Machine-learning estimates, not calculations

## monoclinic HfO2, interstitial O beside an extra, interstitial Co atom
estimated HSE06 results
remark: shallow levels aren't counted
energy of the -2/-3 transition below the conduction band bottom: 0.31 eV